Formula & Functional & Unrelaxed work of separation [J/m²] \\
\hline
monolayer phosphorene on graphite & ML-r2SCAN+rVV10 & 0.34 \\